Machine-learning estimates, not calculations

| compound | theory | remark | work of interfacial separation [J m-2] |
|---|---|---|---|
| ZnGeO3(0001) (R-3) with a Ti2O3(0001) (R-3c) overlayer | ML-estimated r2SCAN+rVV10 | this method failed a lab check: work of separation | 2.8 |